Output of a DFT surrogate for materials that may not exist (not first-principles results).

Compound	Space group	Case	Method	Remark	Result
Ca2AlCr7Sn2O16	Cc	-	ML-r²SCAN, with HSE06's ε∞	-	static dielectric constant ε_0 14
YbNi₁₅Ir₃W₁₈	Cmmm	-	ML-r2SCAN	-	E_form 0.0 eV/atom
Zn2MgGe2O7	P-421m	-	ML-DD-r²SCANH with spin-orbit coupling	-	predicted bandgap 6.3 eV
FeVNiBe3	R3m	-	ML-r2SCAN	-	bulk modulus K 163 GPa
glassy Mo₂₇Si₆₃N₁₀ (at.%, density 2.745 g/cm³)	-	-	ML-r²SCAN+rVV10	a learned potential made the glass	formation energy per atom 0.0 eV/atom
LiSr₂CoSb₂	P4₂/mnm	300 K	ML-r2SCAN	-	phonon thermal conductivity of the isotopically pure crystal 4 W m-1 K-1
In0.5Al0.1875Ga0.3125As/In0.3125Al0.6875As on GaAs(001)	-	-	ML-HSE06 with spin–orbit coupling	this method failed a lab check	hole barrier from In₀.₅Al₀.₁₈₇₅Ga₀.₃₁₂₅As into In₀.₃₁₂₅Al₀.₆₈₇₅As 0.3 eV
Cu₂Ta₂O₇	Fdd2	(110) slab, from the bulk band edges	ML-r2SCAN	-	ionization potential (IP) 7.0 eV
interface of InP with In₀.₃₁₂₅Al₀.₆₈₇₅As (substrate: GaAs(001))	-	-	ML-HSE06 with spin–orbit coupling	this method failed a lab check	hole barrier from InP into In₀.₃₁₂₅Al₀.₆₈₇₅As -0.1 eV
PbZrO₃(001) (Pbam)/Si₃Ge(210) (P4̄m2) [diamond structure (310)] interface	-	-	ML-r²SCAN+rVV10 with HSE06 band edges	-	hole barrier from PbZrO₃ into Si₃Ge -2.6 eV
AgInTe₂(001) (I4̄2d) with a FeSi(100) (P2₁3) overlayer, fit 2	-	-	ML-r²SCAN+rVV10	this method failed a lab check	work of separation 1.7 J/m2
Mn₆VIn₆AsO₂₆	P1	-	ML-r2SCAN	without LO-TO splitting	ω_max(Γ) 790 cm⁻¹